Surrogate-model predictions (not first-principles results)

With ML-DFT-r2SCAN, we obtain for Ir2FeIn (P4/mmm) a C<sub>abs</sub>/V of a small sphere in water (700–1350 nm) of 3.60 μm²/μm³.
With ML-DFT-r2SCAN, we obtain for CaFe2Pd4Ge4 (Pmmm) a C<sub>abs</sub>/V of a small sphere in water (700–1350 nm) of 4.81 μm²/μm³.
Calculations on Zr4InN2Sb (P-6m2) with ML-DFT-r2SCAN yield a C<sub>abs</sub>/V of a small sphere in water (700–1350 nm) of 5.07 μm²/μm³.
With ML-r²SCAN+rVV10, we obtain for Si4AsTe3 (P4/mmm) a C<sub>abs</sub>/V of a small sphere in water (700–1350 nm) of 2.22 μm²/μm³.
Calculations on GeLaPt<sub>2</sub>Sb (P2<sub>1</sub>/m) with ML-DFT-r2SCAN yield a C<sub>abs</sub>/V of a small sphere in water (700–1350 nm) of 7.67 μm²/μm³.
With ML-DFT-r2SCAN, we obtain for AlCe<sub>2</sub>Co<sub>3</sub>LaSc<sub>2</sub> (Immm) a C<sub>abs</sub>/V of a small sphere in water (700–1350 nm) of 4.46 μm²/μm³.
With ML-DFT-r2SCAN, we obtain for Au<sub>3</sub>Cu<sub>2</sub>Y (P6/mmm) a C<sub>abs</sub>/V of a small sphere in water (700–1350 nm) of 3.89 μm²/μm³.
Calculations on In5SiBi (P4/mmm) with ML-DFT-r2SCAN yield a C<sub>abs</sub>/V of a small sphere in water (700–1350 nm) of 2.14 μm²/μm³.